A machine-learned model estimated all of the following values to approximate the stated functional; they are not calculations or measurements. Some random noise has been added.

Surrogate r2SCAN dopant segregation energy (best interface site relative to the semiconductor interior, negative if the interface is preferred) for one Sn atom in place of a host Si atom at the interface of Si(111) with an overlayer of V3Sn (relaxed from COD 1540204) (remark: an idealized interface): 0.1 eV.
Here the segregation energy (minimum dopant energy over interface sites minus its energy within the semiconductor) for the vanadium interstitial in the interfacial region of CaGe2/Si(111) (remark: an idealized interface) is given by surrogate r2SCAN as -0.6 eV.
The surrogate r2SCAN data give the segregation energy (best interface site versus semiconductor bulk, negative values favour pile-up) for an interface between ZrC and Si(110) containing an interstitial vanadium atom (remark: an idealized interface) as -1.5 eV.
Surrogate r2SCAN puts the energy of segregation (dopant at the optimal interface site minus dopant in the semiconductor) for interstitial Au at the interface between NiGe and Si(111) (remark: an idealized interface) at about -1.7 eV.
Property: interface segregation energy; system: a single Pt interstitial at the junction of amorphous Lu0.8Nb0.2O1.7 and Ge(001) (remark: an idealized interface; a learned potential made the glass); surrogate r2SCAN value: -0.18 eV.
As for a single S atom replacing Si at an interface site in the Ir2Si/SiGe(001) stack (remark: an idealized interface), the segregation energy (negative when the best interface site is more stable than a site inside the semiconductor) with surrogate r2SCAN comes out at -1.3 eV.
If surrogate r2SCAN is used for the NbIr3/Ge(110) interface with the Cl interstitial (remark: an idealized interface), the resulting segregation energy (negative when the best interface site is more stable than a site inside the semiconductor) is about -3.1 eV.
Result for interstitial Ta at the boundary between Ge(001) and a film of Ni3Si (remark: an idealized interface), surrogate r2SCAN level, energy of segregation (dopant at the optimal interface site minus dopant in the semiconductor): -3.3 eV.
Question: For an interstitial Mn atom at the buried interface of VH2 (relaxed from COD 1538936)-covered Si(001) (remark: an idealized interface), what is the segregation energy per atom (most stable interface position minus a position inside the semiconductor) in surrogate r2SCAN? Answer: -2.55 eV.
The surrogate r2SCAN result for the interface segregation energy (lowest-energy interface site minus semiconductor bulk site) of the Ge-on-Si substitution at the interface between Au2Ga and Si(001) (remark: an idealized interface) is 0.0 eV.
The dopant segregation energy (best interface site relative to the semiconductor interior, negative if the interface is preferred) for an interface between In (body-centred tetragonal) and Si(110) containing substitutional Sb on the Si site (remark: an idealized interface), according to surrogate r2SCAN, is about -1.06 eV.
Evaluating the segregation energy for interstitial Pt at the interface that Si(111) forms with WGe2 (remark: an idealized interface) with surrogate r2SCAN gives -1.8 eV.
Surrogate r2SCAN best-site segregation energy (interface minus semiconductor interior) for a single N atom replacing Si at the interface that Si(111) forms with Er (remark: an idealized interface): -1.6 eV.
In surrogate r2SCAN, the energy of segregation (dopant at the optimal interface site minus dopant in the semiconductor) associated with Pt5Ga3 (relaxed from COD 1523253) on Si(001) with one Cr atom in an interstitial position at the interface (remark: an idealized interface) is about -1.69 eV.
